Output of a DFT surrogate for real and hypothetical materials (not calculations):

1. non-crystalline Zn0.39Si0.35Te0.26: ML-r2SCAN with HSE06's shift (remark: a learned potential made the glass; this method failed a lab check) estimated optical band gap (Tauc) 1.35 eV
2. non-crystalline Al0.64Sr0.28Si0.08O1.4: ML-r2SCAN with HSE06's shift (remark: a learned potential made the glass; this method failed a lab check) estimated optical band gap (Tauc) 5.44 eV